Estimated by a model fitted to DFT

{"compound": "HfO2", "space_group": "Pca21", "system": "Lu_Hf-Sr_Hf complex", "method": "ML-estimated HSE06", "remark": "shallow levels aren't counted", "thermodynamic charge transition level (+1/0) from the valence band [eV]": 0.58}
{"compound": "corundum (Al2O3)", "system": "P occupying one Al site directly beside the O vacancy", "method": "surrogate HSE06", "fixed-charge binding energy (q = -1) [eV]": 1.98}